* KSnPS<sub>4</sub> [No. 4]: ML-r2SCAN hole effective mass 1.40 m₀